ML-r2SCAN+rVV10 gives Cmcm TiSi2(021) on Pnma GdGaO3(001) (remark: this method failed a lab check) a work of separation (WoS) of 1.69 J/m^2.

ML-r2SCAN, quasi-harmonic to first order predicts that La4As3 (I-43d, no. 220) has a r2SCAN-calculated average linear thermal expansivity at T = 300 K of 12.2 10⁻⁶/K.

ML-r2SCAN+rVV10 with HSE06 band edges predicts that a film of MoTe2(0001) [P63/mmc] on YSF(0001) [P63/mmc] has a barrier height for holes going from MoTe2 to YSF of 1.51 eV.

ML-HSE06 + spin-orbit coupling predicts that AlAs0.4375P0.5625/In0.5Al0.5P on GaAs(001) (remark: this method failed a lab check) has a barrier height for electrons going from AlAs0.4375P0.5625 to In0.5Al0.5P of 0.27 eV.

ML-r2SCAN+rVV10 gives a-S-Se-Nb-In (29 at.% Se, 19 at.% Nb and 14 at.% In, balance S) (remark: a learned potential made the glass) a tensile modulus of 34.4 GPa.

ML-r2SCAN meta-GGA gives V4W4Mo5 (P3m1) an estimated bandgap energy of 0.00 eV.

ML-r2SCAN+U and HSE06 gives CoFeAs4O12 (C2/c, no. 15) a static k value of 7.7.

ML-HSE06 hybrid DFT predicts that Te on As's site in ZnAs2 (P43212) (remark: further charges may be stable) has an ε(0/+1) − Ev of 1.39 eV.

ML-r2SCAN meta-GGA predicts that Sr3Mg4Fe9Ni2 (C2/c, no. 15) has a bulk modulus B0 of 62 GPa.

ML-r2SCAN+D4 gives Tl2BiSbS4(105) surface (Pmn21, no. 31) an E_surf of 0.26 J/m^2.

ML-r2SCAN meta-GGA predicts that SrAlSbO5 (C2/c, no. 15) has an estimated bandgap energy of 3.66 eV.

ML-r2SCAN+rVV10 gives In-Ge-As amorphous alloy (18 at.% Ge and 15 at.% As, balance In) (remark: a learned potential made the glass) a tensile modulus of 44.5 GPa.

ML-r2SCAN+rVV10 with HSE06 band edges gives a TiW(110) [Fd-3m] [bcc (110)] contact to InGaAs2(100) [P-4m2] [zincblende (110)] (remark: this method failed a lab check) an electron injection barrier of -0.21 eV.

ML-r2SCAN meta-GGA predicts that a single Ti ↔ Zn site swap in Ti2ZnC (R-3m, no. 166) (charge: 0) has an energy cost of swapping two nearby atoms of 2.82 eV.

ML-r2SCAN meta-GGA gives PuMn2Ge2 (Pmm2, no. 25) a modulus of elasticity in shear of 52 GPa.

ML-r2SCAN meta-GGA gives the (010) surface of Y2Mg3TiCo (Cm) an E_surf of 1.09 J/m^2.